## Pnma YScO3(110) on Fddd RuGa2(010)
ML-r2SCAN+rVV10 with HSE06 band edges results
valence offset (film less substrate): -3.61 eV

## R-3c IrF3(10-14) on I4/mmm Dy2O2Te(103)
ML-r2SCAN+rVV10 with HSE06 band edges results
remark: 4f levels left out
valence offset (film less substrate): -0.57 eV